## BaAuSb3 (P21/m)
ML-r²SCAN results
elastic constant (C11): 73 GPa

## BaSr3Mg8 (R3m)
ML-r²SCAN results
elastic constant (C11): 50 GPa

## Ti4ZnAl3 (P4/mmm)
ML-r²SCAN results
elastic constant (C11): 203 GPa

## orthorhombic perovskite lanthanum vanadite
ML-r²SCAN results
elastic constant (C11): 280 GPa

## Sr4Cu3Si5 (P-6m2)
ML-r²SCAN results
elastic constant (C11): 125 GPa

## Li2Te2S2O13 (P-1)
ML-r²SCAN results
elastic constant (C11): 84 GPa

## tellurium disulfide (P2)
ML-r2SCAN+rVV10 results
elastic constant (C11): 29 GPa

## Nb5Mo4Ru (P4/mmm)
ML-r²SCAN results
elastic constant (C11): 401 GPa

## Sc2MnGeC (P4/mmm)
ML-r²SCAN results
elastic constant (C11): 245 GPa

## Ba4Tb5 (P63/mmc)
ML-r²SCAN results
elastic constant (C11): 39 GPa

## Zr6NbPb3C2 (R3m)
ML-r²SCAN results
elastic constant (C11): 203 GPa

## Fe9Te8 (P1)
ML-r²SCAN results
elastic constant (C11): 60 GPa